ML estimates for known or invented materials (not first-principles results)

Task: estimate the ML-r2SCAN result for CdS(10-10) contacted by GdSi.
Answer: γ_int -1.2 J/m^2

Task: estimate the ML-r2SCAN result for ZnTe(110) contacted by WRh3.
Answer: γ_int 1.1 J/m^2

Task: estimate the ML-r2SCAN result for AlN(10-10) contacted by ZrRh3.
Answer: γ_int 2.0 J/m^2

Task: estimate the ML-r2SCAN result for Si(111) contacted by Ti3Sb.
Answer: γ_int 0.0 J/m^2